Machine-learned estimates follow: all values approximate what the named method would give, and none is a calculation or measurement. Some random noise has been added.

The table lists the ML-estimated r2SCAN work of separation (relaxed separated slabs minus the joined interface, per unit area, with the impurity on its preferred side) for Au(111) on Ti-ended 211 MAX-structured Ti2SC(0001) with 8.1 atoms/nm² of sulfur trapped beneath the film (remark: not checked against measurements) as about 0.4 J/m2.
In the case of the Cu(111)-on-rock salt-structured ZrC(001) interface carrying 6.0e14 atoms/cm² of hydrogen (remark: not checked against measurements), the relaxed film-substrate work of separation from ML-estimated r2SCAN is 1.4 J/m2.
For the relaxed separation energy per unit area of the Cr(110)/C-ended tungsten carbide-structured WC(0001) stack with 0.58 ML of titanium between the layers (remark: not checked against measurements), ML-estimated r2SCAN yields 3.9 J/m2.
Based on ML-estimated r²SCAN+rVV10, the relaxed separation energy per unit area for the Cu(111)-on-Zr-ended aluminium diboride-structured ZrB2(0001) interface carrying nitrogen at a coverage of 0.58 ML (remark: this method has passed no lab check, and failed one on pairs that react) is estimated at 2.8 J/m2.
Result for an overlayer of Zn(0001) on B-ended CuAl2-structured W2B(001) with sulfur at a dose of 6.5e14 cm^-2 at the buried interface (remark: this method has passed no lab check, and failed one on pairs that react), ML-estimated r²SCAN+rVV10 level, relaxed adhesion energy (work per area to split the interface, minimized over which surface keeps the impurity): 0.8 J/m2.
What does ML-estimated r2SCAN give for the work of separation (relaxed, with the impurity staying on whichever surface gives the lower energy) of the Al(111)/tugarinovite-structured MoO2(010) boundary decorated with sulfur at 12.4 atoms per nm² (remark: not checked against measurements)? 0.55 J/m2.
Within ML-estimated r²SCAN+rVV10, the relaxed work of separation (impurity left on the energetically preferred surface) for Ce(001) bonded to anti-CdI2-structured Ta2C(01-12) with carbon at 2.7 atoms per nm² in between (remark: this method has passed no lab check, and failed one on pairs that react) comes to about 3.61 J/m2.
For the Au(001)/Fe2P-structured Pd2Si(0001) boundary decorated with fluorine at a dose of 5.5e14 cm^-2 (remark: not checked against measurements), ML-estimated r2SCAN gives the separation energy per unit area (after relaxation, impurity kept on the side that minimizes the energy) as about 0.66 J/m2.
ML-estimated r²SCAN+rVV10 relaxed separation work (lower of the values for leaving the impurity on the film or on the substrate) for Hf-ended aluminium diboride-structured HfB2(0001) coated with Zr(0001), with 8.4e14 atoms/cm² of phosphorus at the boundary (remark: this method has passed no lab check, and failed one on pairs that react): 3.3 J/m2.
For the Cr(110)-on-sinoite-structured Si2N2O(110) interface carrying 13.2 atoms/nm² of chlorine (remark: not checked against measurements), we find the ML-estimated r2SCAN work of separation (relaxed separated slabs minus the joined interface, per unit area, with the impurity on its preferred side) to be 0.24 J/m2.
Density functional theory with ML-estimated r²SCAN+rVV10 puts the relaxed separation work for the NiAl(110)/bixbyite-structured Sc2O3(110) boundary decorated with 10.3 atoms of carbon per square nanometre (remark: this method failed a lab check: a work of adhesion's change between two substrates) at 2.1 J/m2.
Method: ML-estimated r²SCAN+rVV10; property: relaxed adhesion energy (work per area to split the interface, minimized over which surface keeps the impurity); structure: olivine-structured BeAl2O4(101) covered first with nitrogen at a dose of 6.2e14 cm^-2 and then with TiAl(101) (remark: this method failed a lab check: a work of adhesion's change between two substrates); value: about 2.0 J/m2.
With the ML-estimated r2SCAN functional, the interfacial work of separation (both surfaces relaxed, impurity retained by the one that binds it more strongly) for the In(101)/rhombohedral MoB2-structured MoB2(10-14) junction incorporating boron at a dose of 4.3e14 cm^-2 (remark: not checked against measurements) works out to 1.13 J/m2.
